Estimated by a model fitted to DFT

ML-r²SCAN+rVV10 gives orthorhombic Si<sub>2</sub>CN<sub>4</sub>(100)/rhombohedral silver indium oxide (01-12) a separation work of 1.36 J/m^2.

ML-r²SCAN+rVV10 gives Fd-3m LaPt2(100) on Fm-3m LiBr(100) (remark: this method failed a lab check: work of separation) a separation work of 0.63 J/m^2.

ML-r²SCAN+rVV10 gives P4/nmm PaAs2(001) on P42/m PdS(001) (remark: this method failed a lab check: work of separation) a separation work of 1.66 J/m^2.

ML-r²SCAN+rVV10 predicts that I4/mmm WSi2(001) on Fm-3m Pd(111) has a separation work of 4.9 J/m^2.

ML-r²SCAN+rVV10 gives cubic cesium hexachloroplatinate (111)/rhombohedral RbTbSe<sub>2</sub>(0001) a separation work of 0.32 J/m^2.

ML-r²SCAN+rVV10 gives P63/mmc Tm(0001) on Pm-3m LiTl(100) a separation work of 2.04 J/m^2.

ML-r²SCAN+rVV10 predicts that Pm-3n V3Ge(100) on R-3m CuInO2(11-20) (remark: this method failed a lab check: work of separation) has a separation work of 3.03 J/m^2.

ML-r²SCAN+rVV10 predicts that monoclinic bismuth diselenide (100)/titanium dioxide (101) (I4<sub>1</sub>/amd) has a separation work of 0.35 J/m^2.

ML-r²SCAN+rVV10 predicts that cubic gallium phosphide (100)/rhombohedral NaErS<sub>2</sub>(10-14) has a separation work of 0.87 J/m^2.

ML-r²SCAN+rVV10 predicts that hexagonal Pm(0001)/orthorhombic BaPd(010) has a separation work of 1.32 J/m^2.

ML-r²SCAN+rVV10 predicts that cubic ytterbium(111)/rhombohedral calcium cyanamide (11-20) (remark: this method failed a lab check: work of separation) has a separation work of 0.98 J/m^2.

ML-r²SCAN+rVV10 predicts that cubic Sr<sub>3</sub>SnO(110)/tetragonal platinum(II) sulfide (101) (remark: this method failed a lab check: work of separation) has a separation work of 1.71 J/m^2.

ML-r²SCAN+rVV10 gives orthorhombic platinum silicide (101)/tetragonal tantalum phosphide (001) a separation work of 4.27 J/m^2.

ML-r²SCAN+rVV10 gives tetragonal silver tetrafluoroaurate (110)/cubic strontium telluride (100) a separation work of 0.96 J/m^2.

ML-r²SCAN+rVV10 gives cubic cesium hexafluorogermanate (111)/cubic carbon(110) a separation work of 0.33 J/m^2.

ML-r²SCAN+rVV10 predicts that orthorhombic zinc silicon nitride (010)/tetragonal Ca<sub>3</sub>BN<sub>3</sub>(110) has a separation work of 1.9 J/m^2.

ML-r²SCAN+rVV10 predicts that R-3m BaTiF6(01-12) on Fm-3m BaTe(100) has a separation work of 0.4 J/m^2.

ML-r²SCAN+rVV10 gives monoclinic tantalum ditelluride (20-1)/hexagonal holmium(0001) a separation work of 2 J/m^2.

ML-r²SCAN+rVV10 predicts that cubic scandium dodecaboride (100)/orthorhombic Bi<sub>2</sub>TeO<sub>6</sub>(010) (remark: this method failed a lab check: work of separation) has a separation work of 2.79 J/m^2.

ML-r²SCAN+rVV10 predicts that Pnnm CaBr2(110) on R-3m B6As(01-12) has a separation work of 0.68 J/m^2.

ML-r²SCAN+rVV10 gives P63/mmc Ho(0001) on I4/mcm Co2B(110) a separation work of 4.29 J/m^2.

ML-r²SCAN+rVV10 gives hexagonal PtSn(10-10)/orthorhombic niobium monoboride (010) a separation work of 3.25 J/m^2.

ML-r²SCAN+rVV10 predicts that orthorhombic dicobalt silicide (001)/orthorhombic Cu<sub>2</sub>SnTe<sub>3</sub>(010) has a separation work of 2.1 J/m^2.

ML-r²SCAN+rVV10 gives lead(001) bonded to CuAl2-type ditantalum silicide (112) (remark: this method has passed no lab check, and failed one on pairs that react) an ideal work of separation (W<sub>sep</sub>) of 1.79 J/m^2.